# Machine-learning estimates for known or invented materials

KErTe2 (01-12) [R-3m], from the bulk band edges
functional: ML-r2SCAN+rVV10
remark: 4f levels left out
ionization energy: 4.72 eV

La6GaO6N3 (100) [Cmcm], from the bulk band edges
functional: ML-r²SCAN
ionization energy: 3.06 eV

La3BeCu3SiSb6 (001) [P-1], from the bulk band edges
functional: ML-r²SCAN
ionization energy: 4.49 eV

C11H14O2S (102) [P2_1], from the bulk band edges
functional: ML-r2SCAN+U
ionization energy: 5.64 eV